Approximate values from a learned model for known or invented materials (not calculations)

ML-r2SCAN meta-GGA gives Ru₃IrTe₈ [Pnma] a lowest Drude plasma frequency of 1.31 eV. ML-r2SCAN meta-GGA predicts that Mn₈V₂₄Si₁₀Sn₆Mo₃ [Pmmm] has a lowest Drude plasma frequency of 1.40 eV. ML-r2SCAN meta-GGA predicts that Y₂TaMn₂Ir₆Pd₃ [Pm] has a lowest Drude plasma frequency of 2.08 eV. ML-r2SCAN meta-GGA predicts that MgCu₃Rh₄ [P3m1] has a lowest Drude plasma frequency of 3.10 eV. ML-r2SCAN meta-GGA gives Sc₄MgGa₅ [P4/mmm] a lowest Drude plasma frequency of 2.97 eV. ML-r2SCAN meta-GGA predicts that Pt₂FeGa [P4/mmm] has a lowest Drude plasma frequency of 3.49 eV. ML-r²SCAN+rVV10 predicts that Bi₂AsSe₄ [C2/m] has a lowest Drude plasma frequency of 1.23 eV. ML-r2SCAN meta-GGA predicts that Ca2Pt4Sn3Ga [P-4m2] has a lowest Drude plasma frequency of 2.86 eV. ML-r2SCAN meta-GGA predicts that Ca₂Hf₃Al₁₈Pd₂ [R3̄c] has a lowest Drude plasma frequency of 2.28 eV. ML-r2SCAN meta-GGA gives V₃TiN₄ [Cmmm] a lowest Drude plasma frequency of 2.63 eV. ML-r2SCAN meta-GGA predicts that La₆AgIn₂ [P3̄m1] has a lowest Drude plasma frequency of 2.12 eV. ML-r2SCAN meta-GGA predicts that UCoGe₂ [Pbam] has a lowest Drude plasma frequency of 1.19 eV. ML-r2SCAN meta-GGA predicts that Sc₃Ni₂Se₂As₄ [P3̄m1] has a lowest Drude plasma frequency of 1.24 eV. ML-r2SCAN meta-GGA predicts that YNa2Zn [R-3m] has a lowest Drude plasma frequency of 2.58 eV. ML-r2SCAN meta-GGA gives Ca₆Fe₆CoNiSe₁₀ [Cmmm] a lowest Drude plasma frequency of 0.38 eV. ML-r2SCAN meta-GGA gives Pt2Cu [C2/m] a lowest Drude plasma frequency of 3.87 eV. ML-r2SCAN meta-GGA predicts that Ga₂Rh₁₂Si₇ [P6̄] has a lowest Drude plasma frequency of 1.81 eV. ML-r2SCAN meta-GGA predicts that Ca8AgNi2 [Cm] has a lowest Drude plasma frequency of 2.17 eV. ML-r2SCAN meta-GGA predicts that CaBaTi₁₀ [Pmmm] has a lowest Drude plasma frequency of 1.25 eV. ML-r2SCAN meta-GGA gives YMg₄Zn₂ [P4₂/mnm] a lowest Drude plasma frequency of 3.86 eV. ML-r2SCAN meta-GGA predicts that Pd₂SrAg₃ [P4/mmm] has a lowest Drude plasma frequency of 4.62 eV. ML-r2SCAN meta-GGA predicts that Y₅Mo₂O₇ [Cmmm] has a lowest Drude plasma frequency of 0.43 eV. ML-r2SCAN meta-GGA predicts that ZrOs₃Zn₉ [C2/m] has a lowest Drude plasma frequency of 2.76 eV. ML-r2SCAN meta-GGA predicts that ScMg₄Sn₂ [P4₂/mnm] has a lowest Drude plasma frequency of 3.10 eV. ML-r2SCAN meta-GGA gives TiFe₃Mn₄ [Pmmm] a lowest Drude plasma frequency of 2.69 eV. ML-r2SCAN meta-GGA predicts that Ba₂AgZn₇ [P4̄m2] has a lowest Drude plasma frequency of 3.64 eV. ML-r2SCAN meta-GGA gives MgHf₂Zr₃N₆ [C2/m] a lowest Drude plasma frequency of 4.32 eV. ML-r2SCAN meta-GGA gives LaZrMn₄Ge₄ [P4/mmm] a lowest Drude plasma frequency of 1.61 eV. ML-r²SCAN+U predicts that MgNiRhO₄ [Imma] has a lowest Drude plasma frequency of 0.92 eV. ML-r2SCAN meta-GGA predicts that Sc₅Ge₂Si₂ [Cmce] has a lowest Drude plasma frequency of 1.74 eV. ML-r2SCAN meta-GGA gives Li2PdGa4 [I4/mmm] a lowest Drude plasma frequency of 5.24 eV. ML-r2SCAN meta-GGA predicts that LiMnTeO₆ [P312] has a lowest Drude plasma frequency of 1.06 eV.